Estimated by a model fitted to DFT

Pm-3m TbMg(111) on Fm-3m HfN(100) was studied in surrogate r2SCAN+rVV10, where its W_sep equals 1.8 J/m2.
Within surrogate r2SCAN+rVV10, I4/mmm Pr₂O₂Te(103)/F4̄3m AlAs(110) is found to have a W_sep of 0.9 J/m2.
Within surrogate r2SCAN+rVV10, Pnma HfSi(001) on P63/mmc Pm(0001) is found to have a W_sep of 2.5 J/m2.
I4/mmm La₂BiO₂(103)/P6₃/mmc Os(0001) was studied in surrogate r2SCAN+rVV10, where its W_sep equals 2.1 J/m2.